Estimates, from a fitted model

# ML-estimated highest optical phonon frequency [wavenumbers]; ML-estimated thermal conductivity [W/(m K)]; ML-estimated Debye temperature [K]
LiGaS<sub>0.25</sub>Te<sub>1.75</sub>: 386 2.50 207
Te<sub>6</sub>P<sub>2</sub>Ru<sub>4</sub>O<sub>31</sub>: 1086 3.89 373
LaGa<sub>5</sub>Ge<sub>3</sub>O<sub>15</sub>: 897 3.25 456
Ta<sub>2</sub>AuC: 612 23.9 287
BeAl<sub>1.9817</sub>Ga<sub>0.01</sub>Cr<sub>0.0067</sub>Fe<sub>0.0016</sub>O<sub>4</sub>: 904 26.4 1038
Sr<sub>2</sub>GaSbO<sub>6</sub>: 795 4.33 515
GdCrF<sub>3</sub>: 457 2.41 330
LiBrO<sub>3</sub>: 823 1.43 322
Fe<sub>7</sub>AlN<sub>2</sub>O<sub>17</sub>: 1158 4.13 477
NiGeO<sub>3</sub>: 744 9.7 607
Sn2Cu2Pr: 218 30.0 268
Rb<sub>0.8</sub>K<sub>0.2</sub>CNO: 2169 1.13 201
Al<sub>2</sub>Pt<sub>2</sub>S<sub>5</sub>: 460 8.3 302
Te2PdBr: 202 3.13 173
Li<sub>0.63</sub>Rb<sub>0.27</sub>Ni<sub>0.05</sub>TaO<sub>3</sub>: 917 2.25 440
Te<sub>0.92</sub>Se<sub>0.08</sub>O<sub>2</sub>: 806 1.55 241
KTaSe<sub>2</sub>: 268 3.21 268
O<sub>3</sub>SiTe: 982 3.18 344
SrBi<sub>2</sub>Te<sub>4</sub>: 132 0.89 166
K<sub>2</sub>La<sub>2</sub>Zr<sub>3</sub>Se<sub>10</sub>: 262 1.04 193
Cs<sub>3</sub>BiO<sub>4</sub> (No. 2): 599 0.89 152
CaSr<sub>2</sub>S<sub>6</sub>W: 456 1.15 259
NaRb(GeN)<sub>2</sub>: 676 3.01 350
BaGaBO<sub>4</sub>: 1271 2.90 360
Mg0.5Fe0.5O: 534 8.0 622
Sr<sub>5</sub>Co<sub>6</sub>O<sub>14</sub>: 675 3.40 375
As<sub>1.94</sub>P<sub>0.06</sub>Ir<sub>0.03</sub>Os<sub>0.08</sub>Ru<sub>0.89</sub> (No. 58): 352 10.4 449
AuSbGe: 231 2.79 207
Ga<sub>5</sub>C<sub>3</sub>N: 891 7.6 498
Na<sub>2</sub>PrV<sub>2</sub>CoO<sub>9</sub>: 892 2.00 412
Ca0.9Cd0.1Al4O7: 938 5.4 588
Sn<sub>3</sub>AsO<sub>4</sub>F<sub>3</sub>: 842 1.42 227